formula	space group	system	theory	remark	result
Y₃La₅Se₄S₄	#166	neutral V_La center, La-rich	ML-r2SCAN+rVV10	-	E_f 1.6 eV
interface of AlP₁₋ₓSbₓ (x = 0.75) with GaSb, strained to GaAs (001)	-	-	ML-HSE06 with spin–orbit coupling	this method failed a lab check	electron barrier from AlP₀.₂₅Sb₀.₇₅ into GaSb 0.3 eV
Tb2Er6Fe3Si20Ru9	Ibam	-	ML-PBEsol	-	electron-phonon resistivity at 300 K 128 μΩ·cm
Mn₃La₂Si (101̄4) surface	#166	-	ML-r2SCAN	-	surface energy σ 1.0 J/m^2
Ta₂ZrBaO₈ (101̄2) surface	#164	from the bulk band edges	ML-r2SCAN	-	ionization energy 7.7 eV
GaMnTm	#189	-	ML-r2SCAN	-	electron-phonon resistivity at 300 K 95 μΩ·cm
Au₂LaSr₂	#127	-	ML-r2SCAN	without LO-TO splitting	highest-frequency Γ mode without LO–TO splitting 134 cm^-1
Pd₁₇Y₂Ba₅	#35	neutral V_Pd center, Pd-rich	ML-r2SCAN	-	E_f 0.3 eV